Crystal; Symmetry; Functional; Remark; Result
O₈SSe₃Sr₁₂; P2₁, monoclinic; ML-r2SCAN and r2SCAN+rVV10; -; ε_∞ 3.98
Sb (0001)/ML MoSSe (S side down) junction; -; ML-r2SCAN+rVV10 with HSE06 band edges; this method failed a lab check; n-type Schottky barrier 0.13 eV